Ca2CoTaO6 [Fm-3m], interstitial O by ML-r2SCAN with HSE06 band edges (remark: further charges may be stable) => transition level above valence band (0/-1) 2.54 eV
NdAc₃Be₄O₁₀ [P1], point defect C_O by ML-DD-RSH-CAM (remark: further charges may be stable; 4f levels left out) => transition level above valence band (0/-1) 3.93 eV
double perovskite Ca₃TeO₆, point defect N_O by ML-HSE06 (remark: further charges may be stable) => transition level above valence band (0/-1) 2.55 eV
BaSrInO₃Cl [P4/nmm], point defect I_O by ML-HSE06 (remark: further charges may be stable) => transition level above valence band (0/-1) 3.34 eV